Calculated results with some random noise added

## monoclinic HfO2, C substituting for O next to Ta replacing a Hf atom
approximate HSE06 results
remark: at or just beyond a band edge in HSE06
-2/-3 level relative to the VBM: 6.37 eV